Pnnm NiSb2(101) on I4/m Nb5Se4(110) / ML-r2SCAN+rVV10 (remark: this method failed a lab check) / work of separation: 0.95 J/m²
P42/mnm TiO2(110) on Pm-3m Ba3SnO(111) / ML-r2SCAN+rVV10 (remark: this method failed a lab check) / work of separation: 1.94 J/m²
rhombohedral Zr₃O(0001) on hexagonal TaB₂(101̄2), fit 4 / ML-r2SCAN+rVV10 (remark: this method failed a lab check) / work of separation: 4.87 J/m²
orthorhombic Al₄CO₄(110) on cubic Mg₃NF₃(100) / ML-r2SCAN+rVV10 (remark: this method failed a lab check) / work of separation: 1.28 J/m²